Note: every value here is a machine-learned estimate of the named method's result; none was calculated or measured. Some random noise has been added.

The ML-HSE06 pair binding energy (neutral charge states, negative if unbound) for the C_N substitutional defect and the Br-on-N substitution on neighbouring sites in β-Si3N4 is 4.84 eV.
Next is Sr substituting for La with F on the O sublattice as its nearest neighbour in hexagonal La2O3, where ML-HSE06 puts the neutral-pair binding energy (positive when the pair is more stable than its separate neutral parts) at about 4.8 eV.
This section concerns silicon containing the O_i defect attached to a vacancy decorated with three Be on adjacent substitutional sites, whose neutral-interstitial binding energy in ML-HSE06 is 2.83 eV.
Property: work of adhesion (energy per area to part the interface into relaxed surfaces, leaving the impurity where the energy is lower); system: the Cr(110)/CrB-type NbB(111) stack with 4.9 S atoms per square nanometre between the layers (remark: this method has passed no lab check, and failed one on pairs that react); ML-r2SCAN+rVV10 value: about 1.8 J/m².
In ML-r2SCAN, the segregation energy (minimum dopant energy over interface sites minus its energy within the semiconductor) associated with one Cr atom in an interstitial position at the interface of Ga on SiGe(001) (remark: an idealized interface) is -1.72 eV.
Next is fluorite CeO2 containing W at an interstitial site and substitutional Te on the O site as nearest neighbours, where ML-HSE06 puts the binding energy (drop in energy from two distant neutral defects to one neutral pair) at -0.32 eV.
